Ga4SrBaB2O11 in P-31m by ML-r²SCAN → electron band mass 0.44 m₀
Cr2LiPS4F4 in P-1 by ML-r2SCAN+U → effective mass of a hole (m*h) 6.7 m₀
(001) SrTlN surface in P4/nmm by ML-r²SCAN → surface energy per unit area 0.31 J/m2
Ni21Hf2As7P3 in P-6 by ML-GGA-PBEsol → room-temperature resistivity 88 micro-ohm cm
MoTe2 monolayer supported on Pb(100) by ML-r2SCAN+rVV10 with HSE06 band edges (remark: this method failed a lab check) → Schottky barrier to the conduction band 0.47 eV
HfRu(100) [Pm-3m] on Cs2TeCl6(100) [Fm-3m] by ML-r2SCAN+rVV10 with HSE06 band edges (remark: this method failed a lab check) → Schottky barrier to the conduction band 1.12 eV
a-BiGeTeSe (atomic ratio Bi:Ge:Te:Se = 33:27:27:13) by ML-r²SCAN (remark: a learned potential made the glass) → total dielectric constant (electronic + ionic) 34.3
body-centered tetragonal In, dilute solid solution of gallium by ML-r²SCAN → ΔH_sol (elemental solute reference) 0.41 eV
Cu2GaAlTe4 in I-4, La on Al's site by ML-r2SCAN+rVV10 with HSE06 band edges (remark: further charges may be stable) → trap level Et − Ev (0/-) 1.47 eV
PbCu2SeO6 in P6_322 by ML-r2SCAN+rVV10 → enthalpy of formation -0.86 eV atom⁻¹
crystalline MoOsN2 electrode on a-HfO2 by ML-r²SCAN (remark: a learned potential made the glass; this method failed a lab check) → EWF 4.47 eV
UCaO3 in R-3, neutral uranium vacancy (VU), U-rich by ML-r²SCAN → ΔEf 5.03 eV